Surrogate-model predictions

compound, method, remark, W_sep [J/m2]
P3̄m1 Ta₂C(101̄0)/Fm3̄m Co₂MnSi(111) stack, estimated r2SCAN+rVV10, -, 5.17
I4̄2m Cu₂CdSnS₄(001)/Pnma Sr₂Sn(001) stack, estimated r2SCAN+rVV10, -, 1.23
I4̄2d AgInTe₂(001)/Fm3̄m MgO(100) stack, estimated r2SCAN+rVV10, -, 0.3
I4/mcm Ni₂B(110)/Pm3̄m RuAl(100) stack, estimated r2SCAN+rVV10, -, 5.06
Fm3̄m CaF₂(110)/Pm3̄m K₃OI(100) stack, estimated r2SCAN+rVV10, -, 0.92
Pm3̄m LaPb₃(110)/Cmc2₁ Si₂N₂O(110) stack, estimated r2SCAN+rVV10, this method failed a lab check: work of separation, 1.73
I4/mmm Sr₄As₂O(001)/I4̄2d SiO₂(001) stack, estimated r2SCAN+rVV10, -, 2.74
P6/mmm AlB₂(0001)/Pm3̄m ScAl₃(111) stack, estimated r2SCAN+rVV10, -, 3.08
I41md NbP(001) on Pm-3m Sr3BiN(100), estimated r2SCAN+rVV10, this method failed a lab check: work of separation, 1.71
F4̄3m InSb(100)/Pnma Ca₂Ge(100) stack, estimated r2SCAN+rVV10, -, 1.36
C2/m CoGe(001)/Im3̄m K(100) stack, estimated r2SCAN+rVV10, -, 1.16
Cmcm ZrSi₂(001)/Fm3̄m Co(111) stack, estimated r2SCAN+rVV10, -, 3.64
Fm-3m TaC(100) on P4/nmm BiOBr(001), estimated r2SCAN+rVV10, this method failed a lab check: work of separation, 0.57
P-6m2 WC(11-20) on Pnma SrZnO2(100), estimated r2SCAN+rVV10, this method failed a lab check: work of separation, 1.41
Pm-3m NiAl(111) on P63/mmc NiAs(10-10), estimated r2SCAN+rVV10, -, 2.56
P6₃22 Ni₃N(112̄1)/P6₃mc GaN(101̄0) stack, estimated r2SCAN+rVV10, this method failed a lab check: work of separation, 2.24
Fm3̄m Au(111)/Pmmn TaNi₃(010) stack, estimated r2SCAN+rVV10, -, 3.46
Fddd TiGe2(111) on Pbam PbZrO3(100), estimated r2SCAN+rVV10, this method failed a lab check: work of separation, 0.82
Fm3̄m Co₂MnGa(100)/R3̄m LaCuO₂(011̄2) stack, estimated r2SCAN+rVV10, this method failed a lab check: work of separation, 1.78
Fm3̄m Th(100)/F4̄3m ZnS(100) stack, estimated r2SCAN+rVV10, this method failed a lab check: work of separation, 2.36
P4/mmm FePt(101) on I4/mmm BaO2(001), estimated r2SCAN+rVV10, this method failed a lab check: work of separation, 0.59
Pbca ZnAs(001)/Pca2₁ ZrO₂(100) stack, estimated r2SCAN+rVV10, -, 0.78
P4₂/nmc ZrO₂(001)/F4̄3m InAs(110) stack, estimated r2SCAN+rVV10, -, 0.58
Cmcm NiB(111)/I4₁/amd YVO₄(110) stack, estimated r2SCAN+rVV10, this method failed a lab check: work of separation, 0.91